Within ML-r2SCAN on a learned potential's paths, N migration by the vacancy mechanism in La3SiN3 (P4/nmm) (path: the easiest) is found to have an activation energy for migration of 1.65 eV.

In migration by the vacancy mechanism in Ta2V2In5 (Cm) (path: the easiest) was studied in ML-r2SCAN on a learned potential's paths, where its activation energy for migration equals 0.56 eV.

In migration by the interstitial mechanism in InGa3P4 (F-43m) (charge: 3, path: the easiest) was studied in ML-r2SCAN on a learned potential's paths, where its activation energy for migration equals 0.87 eV.

Within ML-r2SCAN on a learned potential's paths, vacancy-mediated Pt self-diffusion in triclinic AlBaCa2Pt5Si4 (P1) (path: the easiest) is found to have an activation energy for migration of 1.84 eV.

Vacancy-mediated O self-diffusion in tetragonal CeOPRu (P4/nmm) (path: the easiest) was studied in ML-r2SCAN on a learned potential's paths, where its activation energy for migration equals 1.89 eV.

Vacancy-mediated Ti self-diffusion in orthorhombic InIrNiTi8 (Pmmn) (path: the easiest) was studied in ML-r2SCAN on a learned potential's paths, where its activation energy for migration equals 0.57 eV.

Migration of the Cd interstitial in tetragonal ordered Zn0.5Cd0.5Te (P-4m2) (ion charge: 2, path: the easiest) was studied in ML-r2SCAN+rVV10 on a learned potential's paths, where its activation energy for migration equals 0.43 eV.

O migration by the vacancy mechanism in Y15HfO24 (C2) (path: the easiest) was studied in ML-r2SCAN on a learned potential's paths, where its activation energy for migration equals 1.87 eV.